Rough figures, taken from calculations and perturbed at random.

The predicted valence band offset (first layer relative to the second layer) for the GaAs1−xPx (x = 0.25)/AlAs1−xPx (x = 0.0625) heterojunction, strained to GaAs (001), using approximate HSE06 + SOC, is about 0.8 eV.
Checked the approximate r2SCAN meta-GGA (2 0 -1) in-plane migration barrier (upper bound) for Pt interstitial migration in aluminum oxide (C2/m, θ-phase, q=+2) and got about 2.9 eV.
Property: pair binding energy (positive if bound) for neutral pair from neutral constituents; system: the (H_i–P_C) defect complex in 4H-silicon carbide; approximate HSE06 hybrid DFT value: 2.6 eV.
For Cl as an interstitial at the interface of In0.5Al0.5As on In0.5Ga0.5As(001) (1.44×10¹⁴ per cm²), the interfacial segregation energy relative to bulk In0.5Al0.5As at the approximate r2SCAN meta-GGA level of theory is about -0.09 eV.
If you need the valence band offset (bottom layer relative to the top layer) for BiITe/SnSe2 bilayer (remark: this method failed a lab check: barrier for holes), approximate r2SCAN+rVV10 with HSE06 band edges gives about -0.88 eV.
For Be on Al's site next to Be on Al's site in wurtzite AlN (P63mc), the approximate PBE0 metastable transition level ε(0/1-) measured from the VBM is 1.7 eV.
Question: For Li on Zn's site next to Zn on Ga's site in InGaZnO4 (P2/m, an ordered alloy), what is the transition level ε(1-/2-) measured from the VBM in approximate r2SCAN meta-GGA? Answer: 0.60 eV.
For migration of the O_N–Va_N pair in aluminum nitride (q=+2) (remark: The guest and the vacancy have formal charges of one sign, so they may repel, and be kept together only by the definition), the approximate r2SCAN meta-GGA migration energy barrier Em parallel to the (0 0 1) plane is about 4.78 eV.
With approximate r2SCAN with HSE06 band edges, the Schottky barrier to the valence band for the YPt3/N-terminated diamond(001) metal-semiconductor junction (remark: this method failed its lab check) is about 2.15 eV.
Method: approximate HSE06 hybrid DFT; property: transition level ε(1+/0) measured from the VBM; structure: the (C_O–Al_Si) defect complex in alpha-quartz silicon dioxide (P3221) (remark: Al_Si–C_O(0) has rearranged away from the named sites); value: 2.86 eV.
When the InxGa1−xAs (x = 0.9375)/AlAs1−xSbx (x = 0.75) heterojunction, strained to GaSb (001) is treated with approximate HSE06 + SOC, the conduction band offset (second layer relative to the first layer) is about 1.2 eV.
When an interfacial Ge impurity occupying the Al, Ga or In site in the In0.5Al0.5As-on-In0.5Ga0.5As(001) heterostructure (1.44×10¹⁴ atoms/cm²) is treated with approximate r2SCAN meta-GGA, the interfacial segregation energy relative to bulk In0.5Al0.5As is -0.1 eV.
Result for P interstitial migration in titania (P42/mnm, rutile, q=+5) (remark: In r2SCAN a form with the displaced host atom further from the guest, or the host further rearranged, lies up to 0.5 eV below the lowest compact form), approximate HSE06 hybrid DFT level, migration barrier along [0 0 1]: 0.6 eV.
If you need the metastable transition level ε(1+/0) measured down from the CBM for the (H_i–Va_Si) defect complex in disilicon dinitride oxide (Cmc21) (remark: the host may rearrange around v_Si–H_i(+1); the host may rearrange around v_Si–H_i(0); v_Si–H_i(0) may not be converged), approximate HSE06 hybrid DFT gives about 4.5 eV.
Method: approximate HSE06 hybrid DFT; property: migration barrier along [0 1 0]; structure: Mo interstitial migration in gallium(III) oxide (C2/m, β-phase, q=+2, unpaired electrons: 2) (remark: In r2SCAN a form with the displaced host atom further from the guest, or the host further rearranged, lies up to 0.3 eV below the lowest compact form); value: about 1.7 eV.
The approximate r2SCAN meta-GGA value of the unrelaxed Wad for MoTi on amorphous Al2O3 (remark: a learned potential made the glass) is about 2.7 J m⁻².
The approximate HSE06 hybrid DFT functional places the metastable transition level ε(1-/2-) measured down from the CBM for the (Va_S–Va_S) defect complex in cubic zinc sulphide at 0.14 eV.
Within approximate HSE06 hybrid DFT, the pair binding energy (positive if bound) for neutral pair from neutral constituents for the (Si_As–Be_Ga) defect complex in gallium(III) arsenide comes to about -0.45 eV.
